# Machine-learning estimates for known or invented materials (not calculations)

## triclinic NiBiO₅As (space group P1̄)
ML-r2SCAN shifted to the HSE06 gap + SOC results
photon energy at which the direct absorption coefficient reaches 1 μm⁻¹: 4.1 eV